Rough figures, taken from calculations and perturbed at random

We ran approximate r2SCAN meta-GGA on Ti migration by the interstitial mechanism in MoS2 (P63/mmc) (bulk 2H, charge +2, unpaired electrons: 2) (remark: r2SCAN's barrier changed by -0.16 eV from the smaller supercell to the larger, so it may not be converged in the cell's size) and found that its migration energy in the (0 0 1) plane is 1.38 eV.
We ran approximate r2SCAN meta-GGA on interstitial Pd (Pd_i) diffusion in β-trisilicon tetranitride (q = 0) and found that its migration barrier along [0 0 1] is 0.57 eV.
When the complex formed by Zr-site Y and Zr-site Y in zircon-type ZrSiO4 is calculated with approximate HSE06 hybrid DFT, the (1-/2-) double acceptor level above the valence band is 0.79 eV.
When the complex formed by a Mg vacancy and Mg-site Ga in MgO (magnesia) is calculated with approximate HSE06 hybrid DFT, the complex binding energy (positive if bound) for neutral defects is 6.07 eV.
We ran approximate HSE06 hybrid DFT on the complex formed by O-site N and Sc-site Al in cubic scandium(III) oxide and found that its (0/1-) acceptor level above the valence band is 2.39 eV.
We ran approximate HSE06 hybrid DFT on the complex formed by Al-site Mg and O-site C in corundum (aluminium oxide) (remark: the host may rearrange around C_O–Mg_Al(+3); C_O(+4) may not be converged) and found that its complex binding energy (positive if bound) for C_O⁴⁺ + Mg_Al¹⁻ -> (C_O-Mg_Al)³⁺ is 1.83 eV.
We ran approximate r2SCAN meta-GGA on interstitial O (O_i) diffusion in Ru (ruthenium metal) and found that its migration barrier along [0 0 1] is 1.14 eV.
When the complex formed by Sn-site Ta and Sn-site Sb in rutile stannic oxide is calculated with approximate HSE06 hybrid DFT (remark: at or just beyond a band edge in HSE06), the (2+/0) transition level above the valence band is 2.87 eV.
When the complex formed by Hf-site Y and Hf-site Ba in monoclinic hafnium dioxide (P2_1/c) is calculated with approximate HSE06 hybrid DFT (remark: Ba_Hf–Y_Hf(-1) has rearranged away from the named sites; the host may rearrange around Ba_Hf–Y_Hf(-1); the host may rearrange around Ba_Hf(0)), the complex binding energy (positive if bound) for Ba_Hf⁰ + Y_Hf¹⁻ -> (Ba_Hf-Y_Hf)¹⁻ is 0.29 eV.
We ran approximate HSE06 hybrid DFT on an oxygen divacancy in cubic yttrium(III) oxide and found that its complex binding energy (positive if bound) for V_O⁰ + V_O⁰ -> (V_O-V_O)⁰ is 0.02 eV.
We ran approximate HSE06 hybrid DFT on the complex formed by a N vacancy and Ga-site Mg in GaN (gallium(III) nitride) and found that its complex binding energy (positive if bound) for Mg_Ga¹⁻ + V_N¹⁺ -> (Mg_Ga-V_N)⁰ is 1.25 eV.
When the complex formed by F-site O and Ca-site La in alpha-calcium difluoride is calculated with approximate HSE06 hybrid DFT (remark: the host may rearrange around La_Ca–O_F(+2)), the (2+/1+) double donor level above the valence band is 1.85 eV.